Estimates for ideal, clean interfaces

1. PdCu3(100) [Pm-3m]/TmNiSb(110) [F-43m]: ML-estimated r2SCAN+rVV10 (remark: this method failed a lab check: work of separation) work of separation 2.65 J/m²